Estimated by a model fitted to DFT

estimated r²SCAN+rVV10 run on Mo(110) on a baddeleyite-structured ZrO2(001) substrate (remark: this method failed a lab check: a work of adhesion's change between two substrates) finished: ideal work of separation = 2.23 J m⁻²
estimated r²SCAN+rVV10 run on P4/nmm Ta2Se(001) on I-4 Cu2ZnSnS4(001) (remark: this method failed a lab check: work of separation) finished: ideal work of separation = 0.45 J m⁻²
estimated r²SCAN+rVV10 run on cubic AuZn(100) grown on cubic LaPb3(100) finished: ideal work of separation = 2.01 J m⁻²
estimated r²SCAN+rVV10 run on rhombohedral Y2C(0001) grown on body-centered cubic Li(111) finished: ideal work of separation = 1.17 J m⁻²
estimated r²SCAN+rVV10 run on C2/c Pd5B2(100) on Fm-3m Ag(100) finished: ideal work of separation = 2.48 J m⁻²
estimated r²SCAN+rVV10 run on P6/mmm BaAg5(11-21) on Fd-3m Ca2Ta2O7(100) (remark: this method failed a lab check: work of separation) finished: ideal work of separation = 1.42 J m⁻²
estimated r²SCAN+rVV10 run on P42/mnm TaO2(100) on P-3m1 Ni2In3(0001) finished: ideal work of separation = 0.68 J m⁻²
estimated r²SCAN+rVV10 run on Pm-3m VRh3(111) on P-6m2 ZrTe(10-10) finished: ideal work of separation = 1.88 J m⁻²
estimated r²SCAN+rVV10 run on orthorhombic Y3Ge5(010) grown on tetragonal HfH2(101) finished: ideal work of separation = 1.81 J m⁻²
estimated r²SCAN+rVV10 run on Na(110) on a NbN(110) substrate (remark: this method has passed no lab check, and failed one on pairs that react) finished: ideal work of separation = 1.6 J m⁻²
estimated r²SCAN+rVV10 run on hexagonal Hf3Al3C5(0001) grown on rhombohedral CrGeTe3(0001) (remark: this method failed a lab check: work of separation) finished: ideal work of separation = 1.53 J m⁻²
estimated r²SCAN+rVV10 run on bct In(001) grown on tetragonal MoO2(100) finished: ideal work of separation = 0.75 J m⁻²